At the ML-r2SCAN meta-GGA level, Ni2AgTe3 (I-4m2) shows a predicted E_gap of 0.00 eV.

At the ML-r2SCAN meta-GGA level, a neutral missing chromium atom in PtCrHf (I4mm) (Cr-rich regime) shows a ΔE_f of 1.05 eV.

According to ML-r2SCAN meta-GGA, a dilute Ir solute in Hf (P63/mmc) has an enthalpy of solution from the pure element of -0.38 eV.

At the ML-r2SCAN+rVV10 level, non-crystalline 80.7In2O3·16.5TiO2·2.8Al2O3 (remark: a learned potential made the glass) shows a ΔE_form of -1.98 eV atom⁻¹.